Surrogate-model predictions for possibly hypothetical materials (not calculations)

- Zr<sub>3</sub>Al<sub>4</sub>Se<sub>4</sub> (No. 6): ML-DFT-r2SCAN ω<sub>p</sub> 1.85 eV
- TlTiAsO<sub>6</sub> (No. 149): ML-DFT-r2SCAN E<sub>f</sub> -1.83 eV per atom
- amorphous silicon lutetium lanthanum oxide (Si<sub>0.61</sub>Lu<sub>0.21</sub>La<sub>0.18</sub>O<sub>1.805</sub>): ML-r2SCAN with HSE06's shift (remark: a learned potential made the glass; this method failed a lab check) predicted optical band gap (Tauc) 6.46 eV
- CaMg<sub>3</sub>GeN<sub>4</sub> (No. 88), Mg vacancy defect, growth conditions most conducive to defect formation: ML-r2SCAN with HSE06 band edges (remark: further charges may be stable) ΔH<sub>f</sub> (E<sub>F</sub> = E<sub>VBM</sub> + E<sub>g</sub>/2) 3.50 eV
- NiBi<sub>2</sub> on an AlGaN<sub>2</sub>(10-10) substrate: ML-r2SCAN with HSE06 band edges (remark: this method failed a lab check) Φ<sub>Bn</sub> 2.01 eV
- amorphous Sn-Zn-Ga-Al-O (cation ratio Sn:Zn:Ga:Al = 78:9:6:7): ML-DFT-r2SCAN (remark: a learned potential made the glass) low-frequency dielectric constant 14.2
- TiO<sub>2</sub>(112) (I4<sub>1</sub>/amd) on top of orthorhombic CrB(010): ML-r2SCAN+rVV10 (remark: this method failed a lab check) work of separation per unit area 2.44 J/m²
- CaZnAsCl (No. 166): ML-r2SCAN+rVV10 effective mass (holes) 0.72 m_e
- 1L MoTe<sub>2</sub>/In(101) interface: ML-r2SCAN+rVV10 with HSE06 band edges (remark: this method failed a lab check) Φ<sub>Bn</sub> 0.36 eV
- Fm-3m Ca(111) on Fd-3m ZnNd2O4(111): ML-r2SCAN+rVV10 with HSE06 band edges (remark: this method failed a lab check; 4f levels left out) Φ<sub>Bn</sub> 0.06 eV
- Sb<sub>2</sub>SeO<sub>2</sub> in bilayer form: ML-r2SCAN+rVV10 (remark: this method failed a lab check) separation energy per unit area 0.377 J/m²
- Ca<sub>4</sub>Al<sub>2</sub>Si<sub>2</sub>O<sub>11</sub> (No. 5), Ti replacing Al: ML-DFT-HSE06 (remark: further charges may be stable) (0/-) CTL above the VBM 5.59 eV